Estimates, from a fitted model

The ML-estimated c-axis lattice constant of PbSn$_{0.08}$Ti$_{0.92}$O$_{3}$ (#99) is usually quoted as 3.05 angstroms.